Estimated by a model fitted to DFT

ML-predicted HSE06 run on SiC, As(C) diffusing via V(C), q = +3, 4H finished: rate-limiting migration barrier = 5.79 eV